ML-r2SCAN gives Rb6H4Se (Cmcm) an electronic permittivity by r2SCAN of 2.9.
ML-HSE06 with spin-orbit coupling gives PuLu3Se2 (No. 164) a predicted band gap of 0.0 eV.